In0.125Al0.6875Ga0.1875N/In0.0625Al0.3125Ga0.625N on ZnO(10−10) / ML-HSE06+SOC (remark: this method failed a lab check) / conduction band step from In0.125Al0.6875Ga0.1875N to In0.0625Al0.3125Ga0.625N: -0.19 eV
Sn2CdO5 (Cmcm), Cd_i center / ML-hybrid DFT (HSE06) (remark: further charges may be stable) / (+1/0) CTL above the VBM: 2.52 eV
amorphous Si67Sc27Mg6 oxide / ML-DFT (r2SCAN) (remark: a learned potential made the glass) / formation energy per atom: -3.10 eV/atom
TiNi3Te4 (P-43m) / ML-r2SCAN+D4 / modulus of rigidity (G): 19.1 GPa
HfBa2Se2S2 (I4/mmm), at 300 K / ML-r2SCAN+rVV10 / κ_L (isotopically pure): 2.71 W/m-K
TaN(110)/ZrS2 monolayer / ML-r2SCAN+rVV10 / ideal work of separation (unrelaxed): 2.23 J/m2
PtY4Se3 (Cmmm), (1 0 0) surface plane / ML-DFT (r2SCAN) / r²SCAN adsorption energy of O: -2.00 eV
C14H9ITa4O2 (P21) / ML-r2SCAN+rVV10 / electron band mass: 5.4 m_e